Predictions of a model fitted to DFT for materials that may not exist

Calculations on In2Ti (I4, No. 79) with ML-r2SCAN+rVV10 yield a modulus of rigidity of 49 GPa.
Calculations on Zr6MgSb2 (P-62m, No. 189) with ML-r2SCAN yield a modulus of rigidity of 53 GPa.
Calculations on Nb5S4 (I4/m) with ML-r2SCAN yield a modulus of rigidity of 65 GPa.
Calculations on BiSc2Mg2Ca2O7 (Amm2, No. 38) with ML-r2SCAN yield a modulus of rigidity of 61 GPa.